Ag₃Au₂Ca₈Pt₃ in P3m1, No. 156
functional: ML-r²SCAN
interband ε2 (5 eV): 4.13

CaGa₃Hf₄ in P4/mmm, No. 123
functional: ML-r²SCAN
bulk over shear modulus: 1.85

C7H9AgPN in C2/c
functional: ML-r2SCAN+rVV10 shifted to the HSE06 gap
onset of direct absorption at 1 per μm: 3.53 eV

GePdSi₂Sr in I4mm, No. 107
functional: ML-r²SCAN
daylight through a 10 nm film: 30.7 %

ClF₂LiO₂ in Cmcm, No. 63
functional: ML-r²SCAN
cohesive energy: 2.80 eV/atom

In2SnTe4 in P-42m
functional: ML-r2SCAN+rVV10 shifted to the HSE06 gap
refractive index at 589 nm: 3.36

amorphous 49Al₂O₃-29B₂O₃-22Ta₂O₅ (mol%)
functional: ML-r2SCAN with HSE06's shift
remark: a learned potential made the glass; this method failed a lab check
refractive index at 633 nm: 1.743

YbRhO3 in P63/mmc
functional: ML-r2SCAN shifted to the HSE06 gap
refractive index at 589 nm (along c): 2.62